Machine-learning estimates, not calculations

crystal	theory	remark	separation work [J/m²]
CrB-type TaB(010)/scheelite CaWO4(001) junction	ML-estimated r2SCAN+rVV10	this method failed a lab check: work of separation	2.1